ZnIn2Se4 [Pmna]; ML-HSE; estimated band gap: 1.7 eV
Ag₄₇RhS₂₄ [Amm2, #38]; ML-HSE; estimated band gap: 1.0 eV
AlF₄OSc [P2₁2₁2₁, #19]; ML-HSE; estimated band gap: 7.4 eV
Gd2Ge2O7 [C2/m]; ML-HSE; estimated band gap: 5.8 eV
Br₆NpTl [R-3m, #166]; ML-HSE; estimated band gap: 1.2 eV
Ca₆S₈Si [Fm-3m, #225]; ML-HSE; estimated band gap: 2.1 eV
Br₆LiTl₃ [P2₁/c, #14]; ML-HSE; estimated band gap: 2.1 eV
Cl₂₁CoNa₃Tc₃Tl₄ [P2₁, #4]; ML-HSE; estimated band gap: 2.6 eV